Surrogate-model predictions

orthorhombic HfO₂ (Pca2₁), V_Hf–Nᵢ complex
functional: ML-predicted HSE06
remark: shallow levels aren't counted
(2−/3−) charge transition level above the VBM: 3.23 eV

Si, Ruᵢ diffusion, doubly positive
functional: surrogate HSE06
migration barrier: 1.34 eV

4H-SiC (P6₃mc), Clᵢ–Liᵢ complex
functional: ML-predicted HSE06
pairing energy for (Clᵢ-Liᵢ)⁰ from Clᵢ¹⁻ + Liᵢ¹⁺ (positive means attraction): 1.18 eV